Surrogate-model predictions

{"compound": "wurtzite AlN", "system": "substitutional K on the Al site in the first coordination shell of Zr occupying one Al site", "method": "estimated HSE06", "remark": "shallow levels aren't counted", "(0/-1) level measured from the valence band maximum [eV]": 1.53}
{"compound": "monoclinic HfO2", "system": "Cu_i-Cu_i pair", "method": "ML-predicted HSE06", "remark": "shallow levels aren't counted", "+4/+3 level relative to the VBM [eV]": 1.85}
{"compound": "zinc-blende InP", "space_group": "F-43m", "system": "Cd replacing an In atom next to Ta in place of one In atom", "method": "ML-HSE06", "remark": "shallow levels aren't counted", "transition level above valence band (+1/0) [eV]": 1.26}
{"compound": "α-quartz SiO2", "system": "complex of an extra, interstitial carbon atom and an extra, interstitial copper atom", "method": "surrogate HSE06", "energy released by the reaction C_i(-2) + Cu_i(+1) → C_i–Cu_i(-1) [eV]": 4.06}
{"compound": "HfZrO4", "space_group": "Pc", "system": "Si substituting for Zr paired with a Fe_i interstitial, an ordered alloy", "method": "ML-estimated HSE06", "complex binding energy, Si_Zr(-2) + Fe_i(0) → Si_Zr–Fe_i(-2) [eV]": 0.98}
{"compound": "GeO2", "system": "+3 state of O-site I with an adjacent O vacancy, rutile", "method": "surrogate r2SCAN", "energy barrier for diffusion (excluding formation) [eV]": 2.81}
{"compound": "romarchite (SnO)", "system": "substitutional K on the Sn sublattice paired with S substituting for O", "method": "ML-estimated HSE06", "binding energy of the neutral pair [eV]": 0.28}
{"compound": "bixbyite In2O3", "system": "Cl_O-Mn_i pair", "method": "ML-estimated HSE06", "remark": "shallow levels aren't counted", "ε(+2/+1) referenced to the valence band edge [eV]": 2.1}
{"compound": "wurtzite ZnO", "system": "complex of Na replacing a Zn atom and Sr replacing a Zn atom", "method": "surrogate HSE06", "remark": "shallow levels aren't counted", "0/-1 charge-state transition energy above the VBM [eV]": 0.2}
{"compound": "β-Ga2O3", "system": "Mg on Ga's site next to interstitial Cu", "method": "surrogate HSE06", "remark": "shallow levels aren't counted", "+2/+1 charge-state transition energy above the VBM [eV]": 0.27}
{"compound": "β-Si3N4", "system": "nearest-neighbour pair of substitutional Sn on the Si site and B substituting for Si", "method": "ML-predicted HSE06", "binding energy of the pair in charge state -1 [eV]": 0.23}
{"compound": "theta-Al2O3", "space_group": "C2/m", "system": "I atom occupying an O site beside F replacing an O atom", "method": "ML-predicted HSE06", "binding energy (positive if they attract) (Fermi level at mid-gap) [eV]": -0.09}
{"compound": "hafnon, HfSiO4", "system": "Al on the Hf sublattice next to the Ga-on-O substitution", "method": "ML-predicted HSE06", "remark": "shallow levels aren't counted", "transition level above valence band (-3/-4) [eV]": 6.54}
{"compound": "diamond cubic Si", "system": "B_Si-Ga_Si pair", "method": "ML-HSE06", "remark": "shallow levels aren't counted", "charge transition level (-1/-2) below the conduction band minimum [eV]": 0.7}
{"compound": "hexagonal La2O3", "space_group": "P-3m1", "system": "Mo substituting for La and an interstitial O atom on neighbouring sites", "method": "surrogate HSE06", "remark": "shallow levels aren't counted", "position of the -1/-2 level above the VBM [eV]": 4.12}
{"compound": "zinc-blende AlAs", "system": "vacancy-mediated Lu_Al (V_Al partner) in charge state -3", "method": "estimated r2SCAN", "migration energy [eV]": 2.14}
{"compound": "Y3Al5O12", "space_group": "Ia-3d", "system": "migration of interstitial Cr, garnet, charge +3", "method": "estimated r2SCAN", "hopping barrier for long-range diffusion [eV]": 1.18}
{"compound": "β-SiC", "system": "Cl atom occupying a C site paired with a V_C vacancy", "method": "ML-HSE06", "binding energy (positive if they attract) (Cl_C(+1) + v_C(0) + e⁻ → Cl_C–v_C(0)) [eV]": 1.94}
{"compound": "monoclinic ZrO2", "system": "nearest-neighbor pair of substitutional Sn on the Zr sublattice and a Ca atom occupying a Zr site", "method": "estimated HSE06", "binding energy (positive if they attract) (Ca_Zr(-2) + Sn_Zr(-2) → Ca_Zr–Sn_Zr(-4)) [eV]": -0.51}
{"compound": "2H-WSe2", "space_group": "P63/mmc", "system": "Ta_W-Li_i pair", "method": "ML-HSE06", "binding energy of the 0 complex [eV]": 0.41}
{"compound": "fluorite CeO2", "system": "single Hf atom replacing Ce with an interstitial Cu atom as its nearest neighbour", "method": "ML-predicted HSE06", "remark": "shallow levels aren't counted", "+2/+1 ionization level above the VBM [eV]": 1.87}
{"compound": "2H-MoS2", "system": "single K interstitial as a nearest neighbour of an extra Be atom between lattice sites", "method": "surrogate HSE06", "binding energy when E_F lies at the valence band's top [eV]": -1.22}
{"compound": "CaF2", "space_group": "Fm-3m", "system": "vacancy of F next to interstitial vanadium (V, which isn't a vacancy)", "method": "surrogate HSE06", "remark": "shallow levels aren't counted", "trap level Et − Ev (0/+) [eV]": 7.45}
{"compound": "Y2O3", "system": "Pd_int in the +1 charge state, bixbyite", "method": "surrogate r2SCAN", "kinetic barrier to long-range diffusion [eV]": 0.92}
{"compound": "fcc Rh", "system": "As on the Rh site paired with a Rh vacancy", "method": "estimated r2SCAN", "migration energy [eV]": 1.49}
{"compound": "Si2N2O", "space_group": "Cmc21", "system": "one Na atom in place of a host Si atom next to Ga substituting for O", "method": "surrogate HSE06", "binding energy (positive if they attract) (Ga_O(+1) + Na_Si(-1) → Ga_O–Na_Si(0)) [eV]": 5.23}
{"compound": "zinc-blende GaAs", "system": "F substituting for As next to O on the As sublattice", "method": "surrogate HSE06", "energy released by the reaction F_As(0) + O_As(-1) → F_As–O_As(-1) [eV]": 0.91}
{"compound": "wurtzite GaN", "space_group": "P63mc", "system": "nearest-neighbor pair of a N_Ga substitution and calcium at a gallium site", "method": "ML-predicted HSE06", "association energy for Ca_Ga(-1) + N_Ga(+2) → Ca_Ga–N_Ga(+1) [eV]": 1.91}